According to ML-r²SCAN+rVV10, the (010) surface of Al5As3SeTe2 in Pmc21 has an ionization potential of 5.48 eV.
According to ML-r²SCAN+rVV10 with HSE06 band edges, the Sc₂Se₃(001)/tetragonal BaTiO₃(110) heterojunction has a valence offset (film less substrate) of 2.36 eV.
At the ML-r²SCAN+rVV10 level, NiGe(001) on a LaOF(001) substrate (remark: this method failed a lab check) shows a work of separation of 0.89 J/m².
At the ML-r²SCAN+rVV10 level, the ZnAl₂O₄(001)–Bi(0001) interface (remark: this method failed a lab check) shows a work of separation of 0.36 J/m².
At the ML-r²SCAN+rVV10 with HSE06 band edges level, TaAs(001) deposited on ZnGeAs₂(110) (remark: this method failed a lab check) shows an electron barrier of 0.66 eV.
According to ML-r²SCAN+rVV10, the trigonal Ga₈Ir₇Se₂₄Tm(0001) surface in P3̄m1 (remark: 4f levels left out) has an ionization potential of 4.94 eV.
According to ML-DD-RSH-CAM, La at the Ra position in orthorhombic HgRaSe₂ in Pmc2₁ (remark: further charges may be stable) has a transition level above valence band (+1/0) of 1.84 eV.
At the ML-r2SCAN level, orthorhombic Ag₂Mg₈Rh in Immm shows a plasma frequency of 5.46 eV.